{"formula": "Ti2AlFeMo2N4", "sg": "P4mm", "case": "(001) surface", "xc": "ML-RPBE", "DFT-RPBE OH adsorption energy [eV]": -0.8}